Surrogate-model predictions

* WB(001)/PaAs(100) interface: surrogate r²SCAN+rVV10 work of separation 2.56 J/m²
* Al₃Sc(111) on corundum-structured In₂O₃(112̄0): surrogate r²SCAN+rVV10 (remark: this method failed a lab check: a work of adhesion's change between two substrates) work of separation 2.31 J/m²
* NiGe(001)/V₃Sb(100) interface: surrogate r²SCAN+rVV10 work of separation 3.18 J/m²
* PdAs₂(111)/Co₂MnSn(111) interface: surrogate r²SCAN+rVV10 work of separation 3.37 J/m²
* Co(0001) on HfSiO₄(101): surrogate r²SCAN+rVV10 (remark: this method failed a lab check: a work of adhesion's change between two substrates) work of separation 1.33 J/m²
* Cu(111)/Na₂O(110) interface: surrogate r²SCAN+rVV10 (remark: this method failed a lab check: work of separation) work of separation 1.1 J/m²
* Ba₃MgNb₂O₉(101̄2)/BeTe(110) interface: surrogate r²SCAN+rVV10 work of separation 1.08 J/m²
* PtCoO₂(0001)/HfSe₃(101̄) interface: surrogate r²SCAN+rVV10 (remark: this method failed a lab check: work of separation) work of separation 3.01 J/m²
* Ca₄As₂O(101)/CaF₂(111) interface: surrogate r²SCAN+rVV10 work of separation 0.68 J/m²
* Cmmm BiTi8O7(010) on P-3m1 Mg3Nb6O11(10-10): surrogate r²SCAN+rVV10 (remark: this method failed a lab check: work of separation) work of separation 1.77 J/m²
* Ti₃Se₄(112̄0)/Sb₂Te₃(0001) interface: surrogate r²SCAN+rVV10 (remark: this method failed a lab check: work of separation) work of separation 0.2 J/m²
* P4/mmm TiAl(101) on Pna21 CdP2(010): surrogate r²SCAN+rVV10 (remark: this method failed a lab check: work of separation) work of separation 1.79 J/m²
* Co₂MnGa(110)/KTbS₂(101̄4) interface: surrogate r²SCAN+rVV10 (remark: this method failed a lab check: work of separation) work of separation 1.31 J/m²
* Zn(0001) on Y-terminated YB₂(0001): surrogate r²SCAN+rVV10 (remark: this method has passed no lab check, and failed one on pairs that react) work of separation 1.98 J/m²
* I4/mmm Sm2O2Te(103) on Fm-3m PbSe(110): surrogate r²SCAN+rVV10 work of separation 0.59 J/m²
* I4/mcm CuAl2(101) on P21/m In6S7(001): surrogate r²SCAN+rVV10 (remark: this method failed a lab check: work of separation) work of separation 1.13 J/m²